Surrogate-model predictions (not calculations):

With ML-r2SCAN+rVV10, we obtain for amorphous Si46Ge22Se19Te13 (remark: a learned potential made the glass) a modulus of elasticity of 54 GPa.

With ML-r²SCAN, we obtain for amorphous Fe–Cu–B (84 at.% Fe, 3 at.% Cu and 13 at.% B) (remark: a learned potential made the glass; the modulus is about 15% above a fully relaxed glass's) a modulus of elasticity of 157 GPa.

With ML-r2SCAN+rVV10, we obtain for amorphous La63Si29Al8 oxide (remark: a learned potential made the glass) a modulus of elasticity of 80 GPa.

Calculations on amorphous HfAlNbO$_x$ (Hf:Al:Nb = 44:29:27) with ML-r2SCAN+rVV10 (remark: a learned potential made the glass) yield a modulus of elasticity of 129 GPa.

With ML-r2SCAN+rVV10, we obtain for amorphous Ag45In33Si22 oxide (remark: a learned potential made the glass) a modulus of elasticity of 76 GPa.

With ML-r2SCAN+rVV10, we obtain for amorphous YBPO$_x$ (Y:B:P = 53:35:12) (remark: a learned potential made the glass) a modulus of elasticity of 90 GPa.

Calculations on amorphous Si–Se (71 at.% Si and 29 at.% Se) with ML-r2SCAN+rVV10 (remark: a learned potential made the glass) yield a modulus of elasticity of 59 GPa.

Calculations on amorphous W-Si-Zr-O-N (cation ratio W:Si:Zr = 42:39:19, N/(N+O) = 0.08) with ML-r2SCAN+rVV10 (remark: a learned potential made the glass) yield a modulus of elasticity of 58 GPa.

Calculations on amorphous AlKO$_x$ (Al:K = 66:34) with ML-r2SCAN+rVV10 (remark: a learned potential made the glass) yield a modulus of elasticity of 65 GPa.

Calculations on amorphous MgSiSrO$_x$ (Mg:Si:Sr = 62:26:12) with ML-r2SCAN+rVV10 (remark: a learned potential made the glass) yield a modulus of elasticity of 100 GPa.

Calculations on amorphous Sb39S49Te12 with ML-r2SCAN+rVV10 (remark: a learned potential made the glass) yield a modulus of elasticity of 20.1 GPa.

With ML-r²SCAN, we obtain for amorphous Ti–B–P (75 at.% Ti, 15 at.% B and 10 at.% P) (remark: a learned potential made the glass; the modulus is about 15% above a fully relaxed glass's) a modulus of elasticity of 137 GPa.

With ML-r2SCAN+rVV10, we obtain for amorphous SnInHfO$_x$ (Sn:In:Hf = 69:22:9) (remark: a learned potential made the glass) a modulus of elasticity of 127 GPa.

With ML-r2SCAN+rVV10, we obtain for amorphous InZnHfO$_x$ (In:Zn:Hf = 40:37:23) (remark: a learned potential made the glass) a modulus of elasticity of 110 GPa.

Calculations on amorphous ZrTaAlO$_x$ (Zr:Ta:Al = 66:23:11) with ML-r2SCAN+rVV10 (remark: a learned potential made the glass) yield a modulus of elasticity of 129 GPa.

With ML-r2SCAN+rVV10, we obtain for amorphous SnLaO$_x$ (Sn:La = 71:29) (remark: a learned potential made the glass) a modulus of elasticity of 106 GPa.

Calculations on amorphous In-Sn-Zn-O (cation ratio In:Sn:Zn = 50:27:23) with ML-r2SCAN+rVV10 (remark: a learned potential made the glass) yield a modulus of elasticity of 111 GPa.

With ML-r2SCAN+rVV10, we obtain for amorphous NaSrO$_x$ (Na:Sr = 55:45) (remark: a learned potential made the glass) a modulus of elasticity of 41.8 GPa.

With ML-r2SCAN+rVV10, we obtain for amorphous Al-Y-Sr-O-N (cation ratio Al:Y:Sr = 54:31:15, N/(N+O) = 0.3) (remark: a learned potential made the glass) a modulus of elasticity of 116 GPa.

With ML-r2SCAN+rVV10, we obtain for amorphous TiTaZrO$_x$ (Ti:Ta:Zr = 50:35:15) (remark: a learned potential made the glass) a modulus of elasticity of 110 GPa.

Calculations on amorphous silicon niobium oxide (Nb/(Si+Nb) = 0.19) with ML-r2SCAN+rVV10 (remark: a learned potential made the glass) yield a modulus of elasticity of 60 GPa.

Calculations on amorphous Ge43Bi53Si4 with ML-r2SCAN+rVV10 (remark: a learned potential made the glass) yield a modulus of elasticity of 37.9 GPa.

With ML-r2SCAN+rVV10, we obtain for amorphous ZrHfLaO$_x$ (Zr:Hf:La = 53:36:11) (remark: a learned potential made the glass) a modulus of elasticity of 133 GPa.

Calculations on amorphous Si46B28Hf19Zr7 oxynitride with 52% N with ML-r2SCAN+rVV10 (remark: a learned potential made the glass) yield a modulus of elasticity of 129 GPa.